Estimated by a model fitted to DFT

ML-predicted r2SCAN+rVV10 gives ZrIr3(100) deposited on Cu2ZnSnSe4(100) (remark: this method failed a lab check: work of separation) a work of separation of 3.12 J/m².

ML-predicted r2SCAN+rVV10 predicts that Nb3Ge(100) deposited on Ag(110) has a work of separation of 2.78 J/m².